Estimated by a model fitted to DFT

Q: What does estimated r2SCAN+rVV10 give for Cu(001) deposited on MgTiO3(0001) (remark: this method failed a lab check: a work of adhesion's change between two substrates)?
A: The work of separation is 0.89 J/m2.

Q: What does estimated r2SCAN+rVV10 give for Pm-3m TlCl(110) on F-43m AlSb(110)?
A: The work of separation is 0.38 J/m2.

Task: estimate the estimated r2SCAN+rVV10 result for I4/mcm Cr5B3(001) on Fm-3m YH2(110).
Answer: work of separation 2.39 J/m2

Q: What does estimated r2SCAN+rVV10 give for Cu(001) deposited on CdF2(111) (remark: this method failed a lab check: a work of adhesion's change between two substrates)?
A: The work of separation is 0.85 J/m2.

Task: estimate the estimated r2SCAN+rVV10 result for LaCuOS(001) with a Ta3B2(100) overlayer (remark: this method failed a lab check: work of separation).
Answer: work of separation 3.4 J/m2

Task: estimate the estimated r2SCAN+rVV10 result for BaAg5(10-10) with a monoclinic MoTe2(001) overlayer.
Answer: work of separation 1.11 J/m2

Task: estimate the estimated r2SCAN+rVV10 result for Mo2C(101) with a NbAs(101) overlayer.
Answer: work of separation 3.94 J/m2

Q: What does estimated r2SCAN+rVV10 give for ZnGeP2(110) with a Co2B(101) overlayer (remark: this method failed a lab check: work of separation)?
A: The work of separation is 2.6 J/m2.

Task: estimate the estimated r2SCAN+rVV10 result for TiAl(101) deposited on V-ended V3Si(111) (remark: this method has passed no lab check, and failed one on pairs that react).
Answer: work of separation 3.7 J/m2

Task: estimate the estimated r2SCAN+rVV10 result for Cu2CdSiS4(110) with a CdAs2O6(10-11) overlayer.
Answer: work of separation 0.41 J/m2

Task: estimate the estimated r2SCAN+rVV10 result for V8N(100) with a VIr3(111) overlayer.
Answer: work of separation 5.99 J/m2

Task: estimate the estimated r2SCAN+rVV10 result for Mg(0001) deposited on Mo2N(100) (remark: this method has passed no lab check, and failed one on pairs that react).
Answer: work of separation 2.33 J/m2